Properties predicted by machine learning (not first-principles results):

Within ML-DFT-r2SCAN, AgMg2GaS4 (space group Pmn2_1) is found to have a bulk modulus of 62 GPa.
Li3Au3Mg2 (space group P-4m2) was studied in ML-DFT-r2SCAN, where its bulk modulus equals 61 GPa.